Neural-network predictions for possibly hypothetical materials

Calculations on monolayer Bi2Se3 on NiAl(110) with ML-r²SCAN+rVV10 yield an unrelaxed work of separation W$_{sep}$ of 1.6 J/m^2.